CeMnLi<sub>2</sub>F<sub>8</sub> (No. 119); ML-DFT (r2SCAN); hole effective mass 11.9 m_0
CeCsCl<sub>5</sub> (No. 15); ML-r2SCAN+rVV10; hole effective mass 5.5 m_0
MnAgCl<sub>3</sub> (No. 148); ML-r2SCAN+U; hole effective mass 3.7 m_0
C<sub>12</sub>H<sub>8</sub>ZnN<sub>4</sub>O<sub>2</sub> (No. 6); ML-r2SCAN+rVV10; hole effective mass 4.9 m_0
NaLiTcF6 (P-31c); ML-DFT (r2SCAN); hole effective mass 31.5 m_0
Cs2CuTaSe4 (Pmmn); ML-r2SCAN+rVV10; hole effective mass 2.21 m_0
Ge<sub>20</sub>H<sub>18</sub>F<sub>8</sub>Cl<sub>2</sub>N<sub>4</sub>O<sub>2</sub> (No. 2); ML-r2SCAN+rVV10; hole effective mass 2.86 m_0
SrPb<sub>2</sub>CdF<sub>8</sub> (No. 44); ML-DFT (r2SCAN); hole effective mass 3.5 m_0